These calculated values have been blurred a little, so none is exact

compound & space group & case & method & remark & (0/−) defect level above the top of the valence band [eV] \\
\hline
monoclinic HfO2 & P21/c & Al on Hf's site next to Sr on Hf's site & approximate HSE06 & the host may rearrange around Al_Hf–Sr_Hf(0); the host may rearrange around Al_Hf–Sr_Hf(-1) & -0.15 \\